Machine-learning estimates, not calculations

As_int, q = +3 in ZrO2 (monoclinic) was studied in ML-HSE06, where its migration energy equals 2.58 eV. The Cd_Ga substitutional defect paired with N at a site normally held by P at nearest-neighbour distance in zinc-blende GaP (space group F-43m) was studied in surrogate HSE06, where its reaction energy gain for Cd_Ga(-1) + N_P(0) → Cd_Ga–N_P(-1) equals 0.41 eV. Within surrogate HSE06, a single P atom replacing Ga in the first coordination shell of one As atom in place of a host Ga atom in wurtzite GaN is found to have a binding energy, neutral complex from neutral partners of 0.83 eV. A single C interstitial in the first coordination shell of the F interstitial in C (space group Fd-3m) was studied in surrogate HSE06, where its pair binding energy at total charge -2 equals 0.7 eV. Diffusing H interstitials carrying total charge -1 in rhombohedral LaAlO3 was studied in estimated r2SCAN, where its activation energy for migration equals 1 eV. Within ML-predicted HSE06, Pt on Si's site next to interstitial Cl in diamond cubic Si is found to have a binding energy (positive if they attract) (Pt_Si(-1) + Cl_i(0) → Pt_Si–Cl_i(-1)) of 1.37 eV. Within ML-estimated HSE06, N on O's site next to interstitial Mn in orthorhombic Si2N2O (remark: shallow levels aren't counted) is found to have a +1/0 level relative to the VBM of 2.85 eV. Within surrogate HSE06, the interstitial In atom in the +3 charge state in HfO2 (space group P21/c) (monoclinic) is found to have a rate-limiting migration barrier of 2.39 eV.